Surrogate-model predictions

film of P6̄m2 tantalum nitride (101̄1) on R3̄m RbHoO₂(101̄1) by ML-estimated r2SCAN+rVV10 (remark: this method failed a lab check: work of separation) -> work of separation 0.86 J/m²
film of I4₁/amd tin(100) on Fm3̄m silver chloride (110) by ML-estimated r2SCAN+rVV10 (remark: this method failed a lab check: work of separation) -> work of separation 0.79 J/m²
film of Pnnm copper diselenide (010) on Fm3̄m palladium(111) by ML-estimated r2SCAN+rVV10 -> work of separation 1.98 J/m²
film of Pm3̄m YPt₃(111) on Pnma barium bromide (001) by ML-estimated r2SCAN+rVV10 (remark: this method failed a lab check: work of separation) -> work of separation 0.83 J/m²
P4/mmm NbIr(101) on Pnma ScAlO3(100) by ML-estimated r2SCAN+rVV10 (remark: this method failed a lab check: work of separation) -> work of separation 2.31 J/m²
film of P6₃/mmc nickel arsenide (101̄0) on P6₃/mmc cadmium(0001) by ML-estimated r2SCAN+rVV10 -> work of separation 1.16 J/m²
Pm-3m HfRu(100) on P42/mnm ZnF2(100) by ML-estimated r2SCAN+rVV10 (remark: this method failed a lab check: work of separation) -> work of separation 3.05 J/m²
Fm-3m YSb(100) on Fm-3m HfN(100) by ML-estimated r2SCAN+rVV10 -> work of separation 1.32 J/m²
film of P6₃/mcm Zr₅Ge₃(101̄0) on Pmc2₁ AlInN₂(010) [wurtzite (10-10)] by ML-estimated r2SCAN+rVV10 (remark: this method failed a lab check: work of separation) -> work of separation 3.13 J/m²
film of P2₁ ditellurium pentoxide (001) on Fm3̄m lithium oxide (111) by ML-estimated r2SCAN+rVV10 -> work of separation 0.47 J/m²
film of I4/mcm Cr₅B₃(112) on Cmcm YGe₃(010) by ML-estimated r2SCAN+rVV10 -> work of separation 3.41 J/m²
film of I4₁/amd thorium tetrachloride (101) on Pm3̄m strontium zirconate (110) by ML-estimated r2SCAN+rVV10 -> work of separation 1.2 J/m²
film of I4̄3d yttrium sesquicarbide (110) on P6/mmm ThIr₅(101̄0) by ML-estimated r2SCAN+rVV10 -> work of separation 3.57 J/m²
film of Im3̄m molybdenum(111) on P3̄m1 ThCu₂P₂(101̄1) by ML-estimated r2SCAN+rVV10 (remark: this method failed a lab check: work of separation) -> work of separation 2.84 J/m²
P-3m1 Ti2O(10-10) on Pm-3m YZn(111) by ML-estimated r2SCAN+rVV10 -> work of separation 3.01 J/m²
film of P6/mmm hafnium diboride (112̄0) on Fm3̄m lead(100) by ML-estimated r2SCAN+rVV10 -> work of separation 2.03 J/m²
film of Pm3̄n Nb₃Pt(110) on P6₃/mmc titanium(0001) by ML-estimated r2SCAN+rVV10 -> work of separation 4.86 J/m²
I4/mmm Bi2O2Se(101) on Pnma YCuS2(001) by ML-estimated r2SCAN+rVV10 -> work of separation 0.52 J/m²
film of I4₁md niobium phosphide (101) on Pm3̄m YAg(111) by ML-estimated r2SCAN+rVV10 -> work of separation 3.07 J/m²
film of P6₂22 tantalum digermanide (101̄1) on Pmc2₁ AlGaN₂(100) [wurtzite (11-20)] by ML-estimated r2SCAN+rVV10 (remark: this method failed a lab check: work of separation) -> work of separation 2.22 J/m²
palladium(111) coating on osmium dioxide (101) by ML-estimated r2SCAN+rVV10 (remark: this method has passed no lab check, and failed one on pairs that react) -> work of separation 2.22 J/m²
film of P3̄m1 tantalum hemicarbide (101̄0) on I4/mmm NbPd₃(001) by ML-estimated r2SCAN+rVV10 -> work of separation 5.74 J/m²
Imm2 Cu2GeTe3(010) on Fm-3m VH2(110) by ML-estimated r2SCAN+rVV10 -> work of separation 1.1 J/m²
rhenium(0001) coating on lanthanum gallate (010) by ML-estimated r2SCAN+rVV10 (remark: this method failed a lab check: a work of adhesion's change between two substrates) -> work of separation 2.54 J/m²
film of Pm3̄m YAg(110) on P3₁21 germanium dioxide (101̄0) by ML-estimated r2SCAN+rVV10 (remark: this method failed a lab check: work of separation) -> work of separation 3.58 J/m²
Im-3m Mo(110) on I-4 ZnGa2S4(100) by ML-estimated r2SCAN+rVV10 (remark: this method failed a lab check: work of separation) -> work of separation 2.06 J/m²
film of F4̄3m VFeSb(110) on Pnma Sr₃GeO(001) by ML-estimated r2SCAN+rVV10 -> work of separation 1.26 J/m²
film of Pm3̄n Nb₃Te(110) on I4̄ CZTS(100) by ML-estimated r2SCAN+rVV10 (remark: this method failed a lab check: work of separation) -> work of separation 3.66 J/m²
film of P4/nmm zirconium silicon sulfide (001) on F4̄3m VFeSb(100) by ML-estimated r2SCAN+rVV10 (remark: this method failed a lab check: work of separation) -> work of separation 1.57 J/m²
Pm-3m NdCd(111) on R-3 ScCl3(0001) by ML-estimated r2SCAN+rVV10 (remark: this method failed a lab check: work of separation) -> work of separation 0.58 J/m²
film of Pm3̄m ZrIr₃(111) on Pm3̄m LaPb₃(110) by ML-estimated r2SCAN+rVV10 -> work of separation 2.75 J/m²
film of Cmcm vanadium monoboride (111) on R3̄m barium hexafluorogermanate (112̄0) by ML-estimated r2SCAN+rVV10 (remark: this method failed a lab check: work of separation) -> work of separation 0.62 J/m²